Machine-learning estimates, not calculations

Task: estimate the estimated r2SCAN+rVV10 result for a Nb2AlC(0001)/PbTe(100) stack (remark: this method failed a lab check: work of separation).
Answer: work of separation 2.51 J/m2

Q: What does estimated r2SCAN+rVV10 give for a Pd3Sn(111)/Nb2O5(100) stack (remark: this method failed a lab check: work of separation)?
A: The work of separation is 0.93 J/m2.